Values estimated by a neural network for known or invented materials (not calculations)

rhombohedral K2LiAlH6 (R-3m, No. 166) by ML-DFT-HSE06 => estimated Eg 3.6 eV
gallium phosphide (100)–Mo3Ge interface by ML-r2SCAN with HSE06 band edges (remark: this method failed a lab check) => electron injection barrier 1.2 eV
PdCdTeO6 in bilayer form by ML-r2SCAN+rVV10 (remark: this method failed a lab check) => ideal work of separation 0.46 J m-2
melt-quenched amorphous Ta0.28Sb0.1Se0.62 by ML-r2SCAN with HSE06's shift (remark: a learned potential made the glass; this method failed a lab check) => estimated Tauc optical gap 1.8 eV
monoclinic La3Co2 (C2/m, No. 12), (131) facet by ML-r2SCAN+rVV10 => electron work function 2.8 eV
beryllium telluride (110)–Zr5Ge3 interface by ML-DFT-r2SCAN => specific interfacial energy 0.6 J m-2
orthorhombic CsMnVF6 (Imma, No. 74) by ML-r2SCAN+U+rVV10 and HSE06 => optical permittivity ε_opt 2.3
cubic iridium (Fm-3m, No. 225), dilute Mg impurity by ML-DFT-r2SCAN => solution energy referenced to the solute's elemental chemical potential -0.8 eV
monoclinic SrGeN2 (C2/c, No. 15) by ML-HSE06, on the structure from r2SCAN => HSE06 electronic dielectric constant 4.7
MgZnNi8O12 (P-42m), (110) surface by ML-RPBE => E_ads of CO (RPBE) -0.8 eV
orthorhombic yttrium molybdate (Pba2, No. 32), native oxygen interstitial (O_i), in the growth that favours it most by ML-r2SCAN with HSE06 band edges (remark: further charges may be stable) => defect formation energy with EF halfway between the VBM and CBM 2.5 eV
Ba0.5Sr0.5Hf0.25Sn0.75O3/NaTaO3 on BaSnO3(001) by an ML model of a dielectric-dependent hybrid with spin–orbit coupling (remark: this method failed a lab check) => CBM of NaTaO3 relative to Ba0.5Sr0.5Hf0.25Sn0.75O3 -0.5 eV
amorphous Si70Co26Ca4 oxide by ML-r2SCAN+rVV10 (remark: a learned potential made the glass) => mass per unit volume 2.7 g cm⁻³
Ta0.34375Sn0.65625–Al0.6875Ga0.3125As0.5Sb0.5 heterointerface grown on In0.25Ga0.75As(001) by ML-HSE06 with spin–orbit coupling (remark: this method failed a lab check) => CBM of Al0.6875Ga0.3125As0.5Sb0.5 relative to Sn0.65625Ta0.34375 0.2 eV
Sc2Pd21P6 (Fm-3m) by ML-DFT-r2SCAN => rigidity modulus 41 GPa
monoclinic TmZrO3F (P21, No. 4) by ML-r2SCAN, quasi-harmonic to first order => direction-averaged linear expansion coefficient αL(300 K) computed with the r2SCAN functional 8 ppm/K